Estimates for ideal, clean interfaces

Crystal & Method & Remark & Result \\
\hline
Pm-3m SrTiO3(100)/Fm-3m CsH(100) interface & ML-r2SCAN+rVV10 & - & work per unit area to separate the interface into two free surfaces 0.77 J/m² \\
I4/mmm Pt2Si(101) on Pm-3m PdCu3(111) & ML-r2SCAN+rVV10 & - & work per unit area to separate the interface into two free surfaces 3.01 J/m² \\
P4/mmm MnGa(001)/Fm-3m HfC(100) interface & ML-r2SCAN+rVV10 & - & work per unit area to separate the interface into two free surfaces 2.75 J/m² \\
Fm-3m Al(100)/Fm-3m ZrN(100) interface & ML-r2SCAN+rVV10 & - & work per unit area to separate the interface into two free surfaces 1.7 J/m² \\
Pm-3n Nb3Au(100)/Pm-3m ThTe(110) interface & ML-r2SCAN+rVV10 & - & work per unit area to separate the interface into two free surfaces 2.51 J/m² \\
Fm-3m KF(100) on R-3m Ba2NF(10-14) & ML-r2SCAN+rVV10 & - & work per unit area to separate the interface into two free surfaces 0.38 J/m² \\
Pnma SnSe(100)/P63/mmc CaIn2P2(10-12) interface & ML-r2SCAN+rVV10 & - & work per unit area to separate the interface into two free surfaces 0.86 J/m² \\
Immm CsO(011)/I-42d ZnGeP2(101) interface & ML-r2SCAN+rVV10 & - & work per unit area to separate the interface into two free surfaces 0.53 J/m² \\
P-4m2 AlGaAs2(100) [zincblende (110)]/P-3m1 CaMg2Sb2(0001) interface & ML-r2SCAN+rVV10 & - & work per unit area to separate the interface into two free surfaces 0.84 J/m² \\
P42/mnm V8N(110)/P63/mmc Tm(0001) interface & ML-r2SCAN+rVV10 & - & work per unit area to separate the interface into two free surfaces 3.4 J/m² \\
Ta(110) on an OsB2(110) substrate & ML-r2SCAN+rVV10 & this method has passed no lab check, and failed one on pairs that react & reversible work per unit area to separate the interface into two free surfaces 5.38 J/m² \\
Cu(111) on a VB(111) substrate & ML-r2SCAN+rVV10 & this method has passed no lab check, and failed one on pairs that react & reversible work per unit area to separate the interface into two free surfaces 3.66 J/m² \\
Hf(0001) on a ZrN(110) substrate & ML-r2SCAN+rVV10 & this method has passed no lab check, and failed one on pairs that react & reversible work per unit area to separate the interface into two free surfaces 3.64 J/m² \\
Ga(010) on a ZrSi(111) substrate & ML-r2SCAN+rVV10 & this method has passed no lab check, and failed one on pairs that react & reversible work per unit area to separate the interface into two free surfaces 2.29 J/m² \\
Fm-3m Ag(111)/Pnma ZrPtGe(100) interface & ML-r2SCAN+rVV10 & - & work per unit area to separate the interface into two free surfaces 2.56 J/m² \\
Fm-3m Pt(111) on P6/mmm LaCu2(10-10) & ML-r2SCAN+rVV10 & - & work per unit area to separate the interface into two free surfaces 4.12 J/m² \\
Pm-3m TmAu(111)/P4/nmm Ta2Se(001) interface & ML-r2SCAN+rVV10 & - & work per unit area to separate the interface into two free surfaces 1.27 J/m² \\
P4/mmm FePt(001) on F-43m InSb(110) & ML-r2SCAN+rVV10 & this method failed a lab check: work of separation & work per unit area to separate the interface into two free surfaces 2.6 J/m² \\
Cmcm YSi(010) on Fm-3m Ag(110) & ML-r2SCAN+rVV10 & - & work per unit area to separate the interface into two free surfaces 2.3 J/m² \\
Pm-3m CoAl(100)/Pm-3m ScPt3(111) interface & ML-r2SCAN+rVV10 & - & work per unit area to separate the interface into two free surfaces 4.41 J/m² \\
P3112 V6C5(0001)/Pm-3m TiRu(110) interface & ML-r2SCAN+rVV10 & - & work per unit area to separate the interface into two free surfaces 5.28 J/m² \\
P4/mbm Ta3B2(100)/Fd-3m Fe3O4(111) interface & ML-r2SCAN+rVV10 & - & work per unit area to separate the interface into two free surfaces 3.94 J/m² \\
Au(001) on CoSi2(111) (fluorite structure) & ML-r2SCAN+rVV10 & this method has passed no lab check, and failed one on pairs that react & reversible work per unit area to separate the interface into two free surfaces 2.69 J/m² \\
P63/mcm Nb5N6(0001)/Fm-3m PtIn2(111) interface & ML-r2SCAN+rVV10 & - & work per unit area to separate the interface into two free surfaces 1.97 J/m² \\
P42/mnm CoGa3(100)/R-3m Ca2AsI(10-14) interface & ML-r2SCAN+rVV10 & this method failed a lab check: work of separation & work per unit area to separate the interface into two free surfaces 1.05 J/m² \\
Fm-3m Pd(111) on C2/c Ta6S(100) & ML-r2SCAN+rVV10 & - & work per unit area to separate the interface into two free surfaces 4.55 J/m² \\
P-62m Pd2Si(10-10)/P4/mcc TaTe4(100) interface & ML-r2SCAN+rVV10 & - & work per unit area to separate the interface into two free surfaces 1.26 J/m² \\
Pmmn Cu3Al(100)/P-1 HfZrO4(101) [baddeleyite (-101)] interface & ML-r2SCAN+rVV10 & this method failed a lab check: work of separation & work per unit area to separate the interface into two free surfaces 1.39 J/m² \\
P21/m ZrTe3(001)/Pnma FeB(210) interface & ML-r2SCAN+rVV10 & - & work per unit area to separate the interface into two free surfaces 0.95 J/m² \\
Fm-3m TaN(100) on Pm-3m HoTl(110) & ML-r2SCAN+rVV10 & - & work per unit area to separate the interface into two free surfaces 2.12 J/m² \\
P63/mmc Co(10-10) on Pna21 ZnCl2(100) & ML-r2SCAN+rVV10 & this method failed a lab check: work of separation & work per unit area to separate the interface into two free surfaces 1.11 J/m² \\
Fd-3m LiGa(111)/P6/mmm LaCu2(10-10) interface & ML-r2SCAN+rVV10 & - & work per unit area to separate the interface into two free surfaces 1.84 J/m² \\